Learned estimates of DFT results for known or invented materials (not first-principles results):

formula & functional & remark & ε(0) \\
\hline
B$_{57}$H$_{43}$ glass (density 2.072 g/cm³) & ML-r²SCAN & a learned potential made the glass & 9.5 \\
amorphous Zr73Cu14Co13 oxide & ML-r²SCAN & a learned potential made the glass & 22.1 \\
58TiO$_{2}$·42SiO$_{2}$ glass & ML-r²SCAN & a learned potential made the glass & 11.5 \\
54.4ZnO·43.1SnO$_{2}$·2.6In$_{2}$O$_{3}$ glass & ML-r²SCAN & a learned potential made the glass & 14.6 \\
amorphous Zr53Zn41Ba6 oxide & ML-r²SCAN & a learned potential made the glass & 19.6 \\
72.4Nb$_{2}$O$_{5}$·27.6TiO$_{2}$ glass & ML-r²SCAN & a learned potential made the glass & 25.5 \\
48.1In$_{2}$O$_{3}$·35.6MgO·16.3WO$_{3}$ glass & ML-r²SCAN & a learned potential made the glass & 16.2 \\
amorphous Si85Ca7Zr5B3 oxide & ML-r²SCAN & a learned potential made the glass & 4.75 \\
Si$_{0.66}$Al$_{0.34}$O$_{1.032}$N$_{0.532}$ glass & ML-r²SCAN & a learned potential made the glass & 6.87 \\
amorphous Bi41Ti31Al28 oxide & ML-r²SCAN & a learned potential made the glass & 22.0 \\
76.5SiO$_{2}$·23.5Al$_{2}$O$_{3}$ glass & ML-r²SCAN & a learned potential made the glass & 4.97 \\
Si$_{0.79}$Ti$_{0.13}$La$_{0.08}$O$_{1.377}$N$_{0.388}$ glass & ML-r²SCAN & a learned potential made the glass & 7.7 \\